Correction: the ML-estimated elastic constant C12 of GaNaSe$_2$ is 74 GPa.
Inset: ordered Rb$_{2.25}$Li$_{0.75}$N; ML-estimated second-order elastic constant C12 = 28.2 GPa.
The ML-estimated elastic constant C12 of LaRh [Pm-3m, No. 221] equals 44.4 gigapascals.